Surrogate-model predictions

monoclinic HfO2 [P21/c], complex of a vacant O site and interstitial N; ML-predicted HSE06 (remark: shallow levels aren't counted); (+4/+3) level measured from the valence band maximum: 1.29 eV
monoclinic ZrO2 [P21/c], Sr on Zr's site next to interstitial vanadium (V, which isn't a vacancy); surrogate HSE; E_bind (neutral pair from neutral constituents, positive means attraction): 5.9 eV
HfZrO4 [Pc], Al_Zr-Ta_Zr pair, an ordered alloy; ML-estimated HSE06 (remark: shallow levels aren't counted); -4/-5 thermodynamic level (from VBM): 5.56 eV
wurtzite AlN, Nb_Al-Ni_i complex; estimated HSE06 (remark: shallow levels aren't counted); energy of the +2/+1 transition above the valence band top: 2.82 eV